According to ML-r2SCAN+rVV10, the (010) face of Pd₈Bi₁₅GdBa₂₁ (space group #14) has an ionization potential (IP) of 2.9 eV.